These calculated values have been blurred a little, so none is exact

| formula | space group | system | method | binding energy of the complex for F$_\text{O}^{•}$ + Mg$_\text{Hf}$′′ → (F$_\text{O}$–Mg$_\text{Hf}$)′ (energy cost of separating the pair) [eV] |
|---|---|---|---|---|
| monoclinic hafnia | P2$_1$/c | F-Mg pair (FO–MgHf) | approximate HSE06 | 0.85 |